Surrogate-model predictions

- Pd₄S(001) (P4̄2₁c) deposited on Co(111) (Fm3̄m): ML-predicted r2SCAN+rVV10 separation work 3.27 J/m2